Estimates, from a fitted model

# ML-estimated band gap energy [electronvolts]; ML-estimated bulk modulus [GPa]
AgHgAlSe3 | 1.6 50
KZn0.15Eu0.85SnS4 | 1.6 28
In<sub>4</sub>CsTe<sub>6</sub> | 1.4 16
Bi<sub>3</sub>Fe<sub>2</sub>Se<sub>3</sub>F<sub>9</sub> | 1.7 40
Sn0.44Ca0.56Te | 0.74 37
Cu<sub>2</sub>ZnSn<sub>0.8</sub>Ge<sub>0.2</sub>S<sub>4</sub> | 1.6 73
SnTe0.97Zn0.03 | 0.27 37
Tc<sub>0.03</sub>Ar<sub>0.97</sub> | 10.5 3.0